Approximate values: calculated results with some random noise added.

For the (Al(Si)–Pt(Si)) defect complex in diamond cubic Si, the association energy (neutral pair from neutral constituents, positive means attraction) at the approximate HSE level of theory is about 1.71 eV.
For reference, the approximate HSE association energy (neutral pair from neutral constituents, positive means attraction) for the (Si(Hf)–Y(Hf)) defect complex in monoclinic HfO2 is about 1.16 eV.
In this work, the association energy (neutral pair from neutral constituents, positive means attraction) for the (Ga(Sn)–Ta(Sn)) defect complex in cassiterite (SnO2) at the approximate HSE level is about 2.7 eV.
Going by approximate HSE, the association energy (neutral pair from neutral constituents, positive means attraction) for the (Al(Si)–Mg(Si)) defect complex in beta-Si3N4 should be 0.3 eV.
Note that the approximate HSE association energy (neutral pair from neutral constituents, positive means attraction) for the (F(O)–V(N)) defect complex in sinoite (Si2N2O) (remark: F_O–v_N(0) can rearrange into a lower defect; F_O–v_N can rearrange into a lower defect; the host may rearrange around F_O(0); v_N(0) can rearrange into a lower defect; v_N can rearrange into a lower defect) is about 2.18 eV.
The association energy (neutral pair from neutral constituents, positive means attraction) for the (Au(Si)–Sb(Si)) defect complex in diamond cubic Si, according to approximate HSE, is about 0.79 eV.
